ML estimates for materials that may not exist:

Q: What does ML-r2SCAN+rVV10 with HSE06 band edges give for the monolayer SnS/Fe (110) interface (remark: this method failed a lab check)?
A: The electron injection barrier is 0.95 eV.